These notes report only estimates from a machine-learned model of what the named methods would give, not calculations or measurements. Some random noise has been added.

As for the first-neighbour pair formed by the Hf_i defect and Zr at a site normally held by Ge in SiGe (F-43m), the binding energy (separated minus paired, all defects neutral) with ML-estimated HSE06 comes out at about 1.8 eV.
For an extra Fe atom between lattice sites trapped by the Se3V complex in Ge (Fd-3m), the attachment energy (one extra neutral interstitial joining a neutral cluster, positive if bound) at the ML-estimated HSE06 level of theory is 2.15 eV.
Q: What is the ML-estimated HSE06 defect-pair binding energy for an extra Co atom between lattice sites next to C occupying one Ge site in germanium (remark: all defects neutral)? A: 0.7 eV.
For the nearest-neighbour pair of Fe at an interstitial site and substitutional Ni on the Ge site in SiGe (F-43m), the neutral binding energy (referenced to the two isolated neutral defects, positive if pairing is favoured) expected from ML-estimated HSE06 is 1.52 eV.
We report the ML-estimated HSE06 pairwise binding energy for Co occupying one Si site as a nearest neighbour of vanadium on the Si sublattice in SiGe, ordered as zinc blende (the real alloy is random) (remark: all defects neutral) as 1.2 eV.
The binding energy (cost of moving the two defects far apart, all species neutral) that ML-estimated HSE06 assigns to substitutional Bi adjacent to W on a host lattice site in silicon is 1.64 eV.
The short answer is that the ML-estimated HSE06 pair binding energy for Au occupying one Si site in the first coordination shell of Fe on the Si sublattice in SiGe (F-43m) (remark: all defects neutral) is about 0.27 eV.
ML-estimated HSE06 predicts the defect-pair binding energy (all species neutral, positive for attraction) for silicon with La on the Si sublattice sitting right next to an extra Li atom between lattice sites to be about 2.11 eV.
The ML-estimated HSE06 functional places the trapping energy (energy released when the neutral cluster binds one more neutral interstitial) for the W_i defect held at a cluster of two C substituted next to a vacancy in Si (Fd-3m) at 4.0 eV.
